Estimated by a model fitted to DFT

hexagonal BN, nearest-neighbour pair of one Li atom in an interstitial position and Nb at a site normally held by B; ML-predicted HSE06; binding energy of the pair in charge state +2 -0.12 eV
4H-SiC, interstitial Co next to interstitial F; surrogate HSE06; binding energy associated with Co_i(+2) + F_i(-1) → Co_i–F_i(+1) 1.53 eV
hafnon, HfSiO4, C_i with charge 0; ML-predicted r2SCAN; kinetic barrier to long-range diffusion 1.67 eV
anatase TiO2, Cu on Ti's site next to Nb on Ti's site; ML-HSE06 (remark: shallow levels aren't counted); ε(-1/-2) above the valence band maximum 1.81 eV
theta-Al2O3 in C2/m, single Re atom replacing Al with a vacancy left by a missing O atom as its nearest neighbour; ML-HSE06 (remark: shallow levels aren't counted); transition level above valence band (+3/+2) 2.15 eV
β-Ga2O3, single O interstitial in the first coordination shell of the N_O substitutional defect; ML-HSE06 (remark: shallow levels aren't counted); -1/-3 charge-state transition energy above the VBM 3.88 eV
wurtzite GaN, complex of substitutional Nb on the Ga site and the Ta-on-Ga substitution at nearest-neighbour separation; ML-estimated HSE06; binding energy (positive if they attract) (between neutral defects) 0.73 eV
2H-WSe2, Al_W-S_Se pair; ML-estimated HSE06; defect-pair binding energy for Al_W(-2) + S_Se(0) → Al_W–S_Se(-2) 0.13 eV